Machine-learning estimates for possibly hypothetical materials (not first-principles results)

With ML-r2SCAN+rVV10, we obtain for Cs12Zn5GeSe12 (space group P1, #1) a universal anisotropy index of 0.6.